Estimated by a model fitted to DFT

When a Ga–Sn defect pair (Ga$_\text{P}$–Sn$_\text{In}$) in zinc-blende InP (#216) is calculated with ML-HSE06, the binding energy (positive if they attract) (Fermi level at mid-gap) is 0.63 eV.